Estimates for ideal, clean interfaces

Sb(0001)/Bi2Te3(0001) stack; ML-estimated r2SCAN+rVV10 (remark: this method failed a lab check: work of separation); work of separation 0.39 J/m²
P42/mnm MoO2(001) on P6/mmm ScB2(10-11); ML-estimated r2SCAN+rVV10; work of separation 2.6 J/m²
Nb(110)/hexagonal MoTe2(0001) stack; ML-estimated r2SCAN+rVV10 (remark: this method failed a lab check: work of separation); work of separation 1.51 J/m²
Mo(110)/AcH2(110) stack; ML-estimated r2SCAN+rVV10; work of separation 1.67 J/m²
Pm-3m Ni3Si(110) on R-3m SrZrN2(10-14); ML-estimated r2SCAN+rVV10 (remark: this method failed a lab check: work of separation); work of separation 2.93 J/m²
SrPd5(11-21)/Ta2C(0001) stack; ML-estimated r2SCAN+rVV10; work of separation 4.36 J/m²
Mo(110)/LiZnP(110) stack; ML-estimated r2SCAN+rVV10 (remark: this method failed a lab check: work of separation); work of separation 2.59 J/m²
P63/mmc Hf(10-11) on P4/nmm AcOBr(001); ML-estimated r2SCAN+rVV10 (remark: this method failed a lab check: work of separation); work of separation 0.57 J/m²
TaS2(0001)/PbS(110) stack; ML-estimated r2SCAN+rVV10 (remark: this method failed a lab check: work of separation); work of separation 0.54 J/m²
Fm-3m Pt(110) on C2/m TiO(001); ML-estimated r2SCAN+rVV10; work of separation 4.39 J/m²
Cu(111)/Cr(111) stack; ML-estimated r2SCAN+rVV10; work of separation 3.49 J/m²
Zr(0001)/BaAgSb(0001) stack; ML-estimated r2SCAN+rVV10 (remark: this method failed a lab check: work of separation); work of separation 0.72 J/m²
YCo5(0001)/Co2Si(101) stack; ML-estimated r2SCAN+rVV10; work of separation 4.45 J/m²
ScGe(001)/LaOCl(001) stack; ML-estimated r2SCAN+rVV10 (remark: this method failed a lab check: work of separation); work of separation 0.5 J/m²
Pm-3n W(110) on Fm-3m Cs2TeCl6(110); ML-estimated r2SCAN+rVV10 (remark: this method failed a lab check: work of separation); work of separation 2.07 J/m²
NdZn(110)/RuAl(110) stack; ML-estimated r2SCAN+rVV10; work of separation 3.3 J/m²